Neural-network predictions for known or invented materials (not calculations):

Calculations on the LuPt/a-SiO2 interface with ML-DFT (r2SCAN) (remark: a learned potential made the glass) yield a work of adhesion W_ad for rigid separation of 1.74 J/m².